Pt(001) in contact with TaB(101)
functional: ML-r²SCAN+rVV10
remark: this method failed a lab check
work of separation (WoS): 5.0 J m⁻²

Co(0001) in contact with B-terminated ZrB$_{2}$(0001)
functional: ML-r²SCAN+rVV10
remark: this method failed a lab check
work of separation (WoS): 5.1 J m⁻²